Q: What does ML-DFT-r2SCAN give for Zr4Co7Si6 (space group Im-3m)?
A: The shear modulus μ is 125 GPa.

Q: What does ML-DFT-r2SCAN give for Al3MgC3 (space group P63/mmc, no. 194)?
A: The shear modulus μ is 104 GPa.